Estimated by a model fitted to DFT

| Crystal | Theory | Remark | Work of separation [J m⁻²] |
|---|---|---|---|
| orthorhombic Ca3Ti2O7 (110) covered by TaN (10-10) [P-62m] | ML-predicted r2SCAN+rVV10 | this method failed a lab check: work of separation | 2.4 |